Approximate values from a learned model for real and hypothetical materials (not simulated directly).

Within ML-r2SCAN+D3, amorphous As36Ge13Te40Sb11 (remark: a learned potential made the glass) is found to have a ΔE<sub>f</sub> of 0.08 eV atom⁻¹.
Within ML-r2SCAN, amorphous Ge94Ta6 oxide (remark: a learned potential made the glass) is found to have a ΔE<sub>f</sub> of -2.17 eV atom⁻¹.
Within ML-r2SCAN, amorphous Si39Sc38La23 oxide (remark: a learned potential made the glass) is found to have a ΔE<sub>f</sub> of -3.42 eV atom⁻¹.
Within ML-r2SCAN+D3, amorphous Ge25As13Se62 (remark: a learned potential made the glass) is found to have a ΔE<sub>f</sub> of -0.13 eV atom⁻¹.
Within ML-r2SCAN, amorphous La71As15Al14 oxide (remark: a learned potential made the glass) is found to have a ΔE<sub>f</sub> of -3.29 eV atom⁻¹.
Within ML-r2SCAN+D3, amorphous Ge<sub>0.23</sub>Si<sub>0.23</sub>Te<sub>0.18</sub>Se<sub>0.36</sub> (remark: a learned potential made the glass) is found to have a ΔE<sub>f</sub> of -0.12 eV atom⁻¹.
Within ML-r2SCAN, amorphous Al<sub>0.54</sub>Ta<sub>0.35</sub>Si<sub>0.11</sub>O<sub>1.9</sub> (remark: a learned potential made the glass) is found to have a ΔE<sub>f</sub> of -3.03 eV atom⁻¹.
Within ML-r2SCAN, amorphous silicon tantalum oxynitride (Ta/(Si+Ta) = 0.06, N/(N+O) = 0.4) (remark: a learned potential made the glass) is found to have a ΔE<sub>f</sub> of -2.05 eV atom⁻¹.